Surrogate-model predictions

| Compound | System | Method | Remark | Result |
|---|---|---|---|---|
| beta-Ga2O3 | substitutional Sr on the Ga site with one Ca atom in place of a host Ga atom as its nearest neighbour | ML-HSE06 | shallow levels aren't counted | ε(-1/-2) − E_V 1.49 eV |
| ferroelectric orthorhombic HfO2 | nearest-neighbor pair of Mg in place of one Hf atom and Fe at a Hf site | surrogate HSE06 | shallow levels aren't counted | ε(+2/+1) above the valence band maximum 0.49 eV |
| 4H-SiC | nearest-neighbour configuration of the N interstitial and Be at a site normally held by Si | ML-predicted HSE06 | shallow levels aren't counted | 0/-1 ionization level above the VBM 1.41 eV |
| wurtzite GaN | complex of calcium at a gallium site and hafnium in place of one gallium atom | ML-HSE06 | shallow levels aren't counted | ε(+1/0) − E_V 0.15 eV |